Surrogate-model predictions

compound & space group & case & theory & remark & result \\
\hline
bixbyite Sc2O3 & - & nearest-neighbor Mn_Sc–Ge_Sc pair & ML-hybrid DFT (HSE06) & - & binding energy (positive if they attract) (Ge_Sc(-1) + Mn_Sc(-2) → Ge_Sc–Mn_Sc(-3)) -0.04 eV \\
beta-Ga2O3 & C2/m & N on O's site next to W on Ga's site & ML-hybrid DFT (HSE06) & - & binding energy (positive if they attract) (Fermi level at the conduction band's bottom) 0.19 eV \\
h-BN & P63/mmc & Cd on B's site next to Sc on B's site & ML-predicted hybrid DFT (HSE06) & shallow levels aren't counted & transition level above valence band (0/-1) 2.07 eV \\
wurtzite GaN & P6_3mc & nearest-neighbor Ga_i–O_N pair & surrogate hybrid DFT (HSE06) & - & binding energy (positive if they attract) (O_N(+1) + Ga_i(+3) → O_N–Ga_i(+4)) -1.9 eV \\
2H-WSe2 & - & nearest-neighbor V_W–F_Se pair & estimated hybrid DFT (HSE06) & - & binding energy (positive if they attract) (between neutral defects) 2.29 eV \\
TiO2 & P42/mnm & Ni migration by the interstitial mechanism, rutile, charge +4 & ML-predicted DFT (r2SCAN) & - & migration barrier 1.26 eV \\
β-Si3N4 & P63/m & Al on Si's site next to Y on Si's site & ML-estimated hybrid DFT (HSE06) & - & binding energy (positive if they attract) (Al_Si(0) + Y_Si(+1) → Al_Si–Y_Si(+1)) 0.51 eV \\
C & Fd-3m & O on C's site next to interstitial F & ML-hybrid DFT (HSE06) & - & binding energy (positive if they attract) (O_C(0) + F_i(-1) → O_C–F_i(-1)) 2.18 eV \\
zinc blende GaAs & - & nearest-neighbor Mn_i–Cl_i pair & ML-predicted hybrid DFT (HSE06) & - & binding energy (positive if they attract) (Cl_i(-1) + Mn_i(0) → Cl_i–Mn_i(-1)) 0.54 eV \\
alpha-Al2O3 & R-3c & nearest-neighbor Sb_Al–C_O pair & ML-hybrid DFT (HSE06) & - & binding energy (positive if they attract) (C_O(+3) + Sb_Al(+2) → C_O–Sb_Al(+5)) -1.53 eV \\
4H-SiC & - & nearest-neighbor P_C–Al_C pair & ML-estimated hybrid DFT (HSE06) & - & binding energy (positive if they attract) (Al_C(-1) + P_C(+1) → Al_C–P_C(0)) 0.33 eV \\
zinc blende ZnSe & - & Ta diffusing interstitially, 4+ charge state & surrogate DFT (r2SCAN) & - & migration barrier 1.58 eV \\
HfO2 & Pca21 & N migration by the interstitial mechanism, polar orthorhombic, charge -1 & ML-estimated DFT (r2SCAN) & - & migration barrier 0.85 eV \\
wurtzite BeO & - & nearest-neighbor Cu_i–C_O pair & ML-predicted hybrid DFT (HSE06) & shallow levels aren't counted & transition level above valence band (-1/-3) 8.9 eV \\
α-quartz GeO2 & P3_121 & nearest-neighbor S_O–P_O pair & ML-hybrid DFT (HSE06) & - & binding energy (positive if they attract) (Fermi level at mid-gap) 1.15 eV \\
Cu2O & Pn-3m & nearest-neighbor V_Cu–F_O pair & ML-predicted hybrid DFT (HSE06) & shallow levels aren't counted & transition level above valence band (0/-1) 1.67 eV \\
zinc blende CdTe & - & Be–vacancy pair moving on the Cd sublattice, 2- charge state & surrogate DFT (r2SCAN) & - & migration barrier 1.58 eV \\
low quartz (SiO2) & - & vanadium in an interstitial position next to H in an interstitial position & ML-predicted hybrid DFT (HSE06) & - & binding energy (positive if they attract) (H_i(-1) + vanadium_i(0) → H_i–vanadium_i(-1)) 0.77 eV \\
diamond cubic Si & - & vanadium in an interstitial position next to Mn in an interstitial position & ML-estimated hybrid DFT (HSE06) & - & binding energy (positive if they attract) (Mn_i(+1) + vanadium_i(+1) → Mn_i–vanadium_i(+2)) 0.64 eV \\
bixbyite In2O3 & Ia-3 & Ca on In's site next to Re on In's site & ML-hybrid DFT (HSE06) & - & binding energy (positive if they attract) (Ca_In(-1) + Re_In(+4) → Ca_In–Re_In(+3)) 1.66 eV \\
ZrO2 & P42/nmc & In migration by the interstitial mechanism, tetragonal, charge +3 & estimated DFT (r2SCAN) & - & migration barrier 2.22 eV \\
wurtzite AlN & P63mc & Cl on N's site next to Mn on Al's site & surrogate hybrid DFT (HSE06) & shallow levels aren't counted & transition level above valence band (+1/0) 4.99 eV \\
hafnon (HfSiO4) & - & nearest-neighbor Zn_Si–Al_Si pair & estimated hybrid DFT (HSE06) & - & binding energy (positive if they attract) (Al_Si(+1) + Zn_Si(+1) → Al_Si–Zn_Si(+2)) 0.45 eV \\
rutile SnO2 & P4_2/mnm & nearest-neighbor H_i–Mg_Sn pair & estimated hybrid DFT (HSE06) & - & binding energy (positive if they attract) (Mg_Sn(-2) + H_i(+1) → Mg_Sn–H_i(-1)) 1.41 eV \\
zinc blende InP & - & nearest-neighbor Li_i–Mg_In pair & ML-predicted hybrid DFT (HSE06) & - & binding energy (positive if they attract) (Fermi level at the conduction band's bottom) 0.38 eV \\
ordered Hf0.5Zr0.5O2 & Pc & nearest-neighbor O_i–Ag_Hf pair, ordered alloy structure & surrogate hybrid DFT (HSE06) & - & binding energy (positive if they attract) (Ag_Hf(-3) + O_i(0) → Ag_Hf–O_i(-3)) 0.62 eV \\
cubic Y2O3 & Ia-3 & In on Y's site next to interstitial Ni & surrogate hybrid DFT (HSE06) & - & binding energy (positive if they attract) (between neutral defects) 0.4 eV \\
Ge & Fd-3m & Ag migration by the vacancy mechanism, diamond-cubic, on Ge's site, paired with a vacancy of Ge, charge -2 & surrogate hybrid DFT (HSE06) & - & migration barrier 1.19 eV \\
ZnS & F-43m & Li migration by the interstitial mechanism, zinc-blende, charge +1 & ML-DFT (r2SCAN) & - & migration barrier 0.62 eV \\
2H-WS2 & - & nearest-neighbor Be_i–N_S pair & ML-estimated hybrid DFT (HSE06) & - & binding energy (positive if they attract) (N_S(-1) + Be_i(+2) → N_S–Be_i(+1)) 2.4 eV \\